Estimated by a model fitted to DFT

Task: estimate the ML-predicted HSE06 hybrid DFT result for Clᵢ-Fᵢ in c-elemental silicon.
Answer: complex binding energy (energy released on pairing) for Clᵢ[+] + Fᵢ[+] → (Clᵢ-Fᵢ)[2+] 0.17 eV